Task: estimate the ML-r2SCAN+rVV10 result for triclinic C16H9MnO6 (space group P-1, #2).
Answer: electron DOS mass mde 8.5 m₀

Q: What does ML-HSE06 hybrid DFT give for Ca3CuGeC3O12 (space group P21/m)?
A: The refractive index is 1.69.

Q: What does ML-r2SCAN meta-GGA give for orthorhombic ScRuIrSi (space group Pmmm, #47)?
A: The elastic stiffness C66 is 121.5 GPa.

Task: estimate the ML-r2SCAN shifted to the HSE06 gap result for monoclinic CaCeNb2O8 (space group C2, #5).
Answer: Vd 17.8

Task: estimate the ML-r2SCAN meta-GGA result for rhombohedral BaLiZn2 (space group R3m, #160).
Answer: ε2 at 2 eV excluding the intraband (Drude) term 8.1

Q: What does ML-r2SCAN + SOC give for trigonal Ca5O4(OH)2 (space group P-3m1, #164)?
A: The conduction-band spin-splitting coefficient α is 0.0000 eV Å.

Task: estimate the ML-r2SCAN meta-GGA result for monoclinic In6Si5 (space group P21/m, #11).
Answer: bulk modulus divided by modulus of rigidity 1.95

Task: estimate the ML-r2SCAN meta-GGA result for Y4Mn3Zn16 (space group P4/mmm).
Answer: ε2 at 1.25 eV excluding the intraband (Drude) term 35.8

Task: estimate the ML-r2SCAN+U result for rhombohedral Tl3PbF6 (space group R-3m, #166).
Answer: electron effective mass in the ab plane 1.09 m₀

Task: estimate the ML-r2SCAN + SOC result for Ag3AuO2 (space group P42/mnm).
Answer: conduction-band spin-splitting coefficient α 0.0000 eV Å

Task: estimate the ML-r2SCAN meta-GGA result for tetragonal Ba2AlSi3 (space group P4mm, #99).
Answer: imaginary permittivity ε″ at 633 nm 10.0

Q: What does ML-r2SCAN meta-GGA give for Bi2MgPtSe6 (space group P-1) (at 300 K)?
A: The percentage contribution of four-phonon processes to the scattering of heat-carrying phonons is 7.7.

Q: What does ML-r2SCAN meta-GGA give for rhombohedral Y3O3S (space group R-3, #148)?
A: The estimated direct-gap volume deformation potential aV is -2.77 eV.

Task: estimate the ML-r2SCAN meta-GGA result for Mg3HfZr12 (space group P4/mmm).
Answer: DOS at EF 1.05 per eV per atom

Task: estimate the ML-r2SCAN+rVV10 result for triclinic GaB2AsSe2 (space group P-1, #2) (T = 300 K).
Answer: coherence contribution to lattice thermal conductivity in percent 0.3

Q: What does ML-r2SCAN+rVV10 give for Bi3AlSe6 (space group Cmc21)?
A: The energy offset between the first and second valence bands is 0.008 eV.

Task: estimate the ML-r2SCAN meta-GGA result for tetragonal CsRu2Si2 (space group I4/mmm, #139).
Answer: R(633 nm) 33.8 %

Task: estimate the ML-r2SCAN0 result for orthorhombic LiScS3 (space group Pccn, #56).
Answer: V/N 18.7 A^3/atom

Task: estimate the ML-DFT (PBEsol) result for monoclinic YAl3GaSb3N10 (space group P21/m, #11).
Answer: V/N 12.5 A^3/atom

Task: estimate the ML-r2SCAN meta-GGA result for cubic CuW5 (space group F-43m, #216).
Answer: total solar absorptance of an opaque surface 39.0 %

Q: What does ML-r2SCAN+rVV10 shifted to the HSE06 gap give for monoclinic Gd2Cl5 (space group P21/m, #11)?
A: The 589 nm absorption coefficient due to k-conserving transitions is 5.1 per μm.

Task: estimate the ML-r2SCAN meta-GGA result for orthorhombic Ba2Rh2Sn3 (space group Cmcm, #63).
Answer: 700–1350 nm absorption cross section per volume of a sphere in water in the small-particle limit 7.28 μm²/μm³

Task: estimate the ML-r2SCAN meta-GGA result for hexagonal CaAsPO6 (space group P63/mcm, #193) (T = 300 K).
Answer: frequency below which phonons contribute 50% of κL 105 cm-1

Task: estimate the ML-r2SCAN meta-GGA result for a triclinic Ga2AgHgTe4(111) slab (space group P-1, #2).
Answer: scalar surface stress ½ Tr f (positive if tensile) 0.27 N/m

Q: What does ML-r2SCAN + SOC give for ZrH6N2O3 (space group Pbcn)?
A: The spin-splitting energy ΔE (VB) is 0.00 meV.

Task: estimate the ML-r2SCAN meta-GGA result for orthorhombic Mn2CoPt5 (space group Cmmm, #65).
Answer: figure of merit ρλ along the optimal transport axis 11.5 ×10⁻¹⁶ Ω m²

Task: estimate the ML-r2SCAN meta-GGA result for tetragonal MgRuRh6 (space group P4/mmm, #123).
Answer: R(550 nm) 78.2 %

Task: estimate the ML-r2SCAN+U shifted to the HSE06 gap result for rhombohedral K2Mg(TeO3)2 (space group R-3m, #166).
Answer: 589 nm absorption coefficient due to k-conserving transitions 0.0 per μm

Task: estimate the ML-r2SCAN+U+rVV10 result for rhombohedral Mn3Tl2Cr2I8F6 (space group R3m, #160).
Answer: V/N 26.8 A^3/atom

Q: What does ML-r2SCAN meta-GGA give for tetragonal Ga2ZrIr (space group I4/mmm, #139)?
A: The total solar absorptance of an opaque surface is 42.7 %.

Q: What does ML-r2SCAN meta-GGA give for Ti4Ga2N (space group C2/m)?
A: The Fermi-surface rms average of vF is 2.97 ×10⁵ m/s.

Task: estimate the ML-r2SCAN meta-GGA result for rhombohedral Cr3Pt2Ge2 (space group R-3m, #166).
Answer: energy width ΔE of the hyperbolic window 0.000 eV